| crystal | method | remark | hole barrier from the first layer into the second [eV] |
|---|---|---|---|
| interface of Si₁₋ₓGeₓ (x = 0.75) with Si₀.₇₅Ge₀.₁₂₅Sn₀.₁₂₅, (001) orientation, at the in-plane lattice constant of Si₀.₆₈₇₅Ge₀.₃₁₂₅ | ML-HSE06 + SOC | this method failed a lab check | 0.18 |
| interface of In₀.₂₅Al₀.₁₈₇₅Ga₀.₅₆₂₅As with Zn₀.₇₅Cd₀.₂₅S₀.₄₃₇₅Se₀.₅₆₂₅, (110) orientation, at the in-plane lattice constant of Ge | ML-HSE06 + SOC | this method failed a lab check | 1.19 |
| In0.3125Ga0.6875As0.25Sb0.75/Al0.4375Ga0.5625As0.5Sb0.5 on InP(001) | ML-HSE06 + SOC | this method failed a lab check | 0.58 |
| MgS/In0.125Al0.875P on ZnSe(001) | ML-HSE06 + SOC | this method failed a lab check | -1.85 |
| interface of InₓGa₁₋ₓAs (x = 0.3125) with In₀.₀₆₂₅Al₀.₉₃₇₅As₀.₄₃₇₅Sb₀.₅₆₂₅, (001) orientation, at the in-plane lattice constant of InP | ML-HSE06 + SOC | this method failed a lab check | -0.01 |
| interface of ZnO with Mg₀.₁₂₅Cd₀.₀₆₂₅Zn₀.₈₁₂₅O, (0001) orientation, at the in-plane lattice constant of GaN | ML-HSE06 + SOC | this method failed a lab check | 0.07 |
| AlAs0.4375P0.5625/GaAs on Ge(110) | ML-HSE06 + SOC | this method failed a lab check | -0.79 |
| interface of In₀.₆₈₇₅Al₀.₀₆₂₅Ga₀.₂₅P with In₀.₄₃₇₅Ga₀.₅₆₂₅As₀.₇₅Sb₀.₂₅, (001) orientation, at the in-plane lattice constant of InP | ML-HSE06 + SOC | this method failed a lab check | -0.66 |
| interface of In₀.₁₂₅Al₀.₇₅Ga₀.₁₂₅N with AlₓGa₁₋ₓN (x = 0.4375), (0001) orientation, at the in-plane lattice constant of ZnO | ML-HSE06 + SOC | this method failed a lab check | -0.14 |
| Al0.625Ga0.375As/Al0.75Ga0.25As0.5P0.5 on GaAs(001) | ML-HSE06 + SOC | this method failed a lab check | 0.25 |
| interface of ZnSe with InP, (001) orientation, at the in-plane lattice constant of InP | ML-HSE06 + SOC | this method failed a lab check | -0.24 |
| interface of ZnₓCd₁₋ₓTe (x = 0.1875) with HgₓCd₁₋ₓTe (x = 0.4375), (001) orientation, at the in-plane lattice constant of MgTe | ML-HSE06 + SOC | this method failed a lab check | -0.25 |
| interface of In₀.₅₆₂₅Al₀.₄₃₇₅As₀.₆₈₇₅Sb₀.₃₁₂₅ with InAs₁₋ₓPₓ (x = 0.3125), (110) orientation, at the in-plane lattice constant of InAs₀.₆₈₇₅P₀.₃₁₂₅ | ML-HSE06 + SOC | this method failed a lab check | 0.22 |
| In0.6875Al0.3125P0.875Sb0.125/In0.4375Al0.3125Ga0.25As on GaAs(001) | ML-HSE06 + SOC | this method failed a lab check | -0.10 |
| interface of InₓAl₁₋ₓP (x = 0.1875) with AlAs₁₋ₓPₓ (x = 0.8125), (110) orientation, at the in-plane lattice constant of GaP | ML-HSE06 + SOC | this method failed a lab check | 0.05 |
| interface of AlₓGa₁₋ₓAs (x = 0.3125) with Ge, (001) orientation, at the in-plane lattice constant of GaAs | ML-HSE06 + SOC | this method failed a lab check | -0.77 |